Estimates for ideal, clean interfaces

Crystal	Theory	Interfacial work of separation [J/m²]
film of W(100) [Pm-3n] on cubic BaNbO3(100)	surrogate r²SCAN+rVV10	2.9
film of cubic Li(100) on hexagonal Yb3Si5(10-11)	surrogate r²SCAN+rVV10	1.7